Compound	Symmetry	Case	Method	κ_lat (c axis) [W m⁻¹ K⁻¹]
Cs5Ni2Ge2O9	Pna2_1	for T = 300 K	ML-r2SCAN+U	0.64
Cs2Na6Te3Pb4O16	Pmn21	at 300 K	ML-r2SCAN	0.82
ordered LiTa0.25Nb0.75S3	R3	for T = 300 K	ML-r2SCAN	2.02
BaCrAs2O7	R3	for T = 300 K	ML-r2SCAN+U	1.35
BaMgTe2	R-3m	for T = 300 K	ML-r2SCAN+rVV10	1.68
TiOS	P2_1/m	for T = 300 K	ML-r2SCAN	4.2
ZnSnSbP	Pm	for T = 300 K	ML-r2SCAN+rVV10	11.9
Rb2PtF6	P6_3mc	for T = 300 K	ML-r2SCAN	0.75
Gd5Nb2O12	C2	for T = 300 K	ML-r2SCAN+U	6.1
ScNbO4	C2/m	for T = 300 K	ML-r2SCAN	7.9
Er2O2S	P-3m1	at 300 K	ML-r2SCAN	12.3
Y4ZrTlCuS9	Pnma	for T = 300 K	ML-r2SCAN	0.74
CoY2SnO6	R3	at 300 K	ML-r2SCAN+U	6.1
HoOCl	R-3m	for T = 300 K	ML-r2SCAN	1.54
La3CuO6	P2/m	for T = 300 K	ML-r2SCAN	4.5
Ca4ZnSe5	I4	at 300 K	ML-r2SCAN+rVV10	2.27
ordered BaCdTeSe0.75S0.25	Cm	for T = 300 K	ML-r2SCAN+rVV10	0.83
CaFeSn(PO4)3	R3c	at 300 K	ML-r2SCAN+U	1.50
Na2Ta4O11	R-3c	at 300 K	ML-r2SCAN	2.27
BaBeGa2Ge4O13	P2_1	for T = 300 K	ML-r2SCAN	2.51
Cs6MnSe4	P6_3mc	for T = 300 K	ML-r2SCAN+rVV10	0.52
Ga2PoTeS	Cc	for T = 300 K	ML-r2SCAN	3.08
Ba2LaInTe4	P2/m	at 300 K	ML-r2SCAN+rVV10	1.80
Ba3TiRhO6	R-3c	at 300 K	ML-r2SCAN	7.2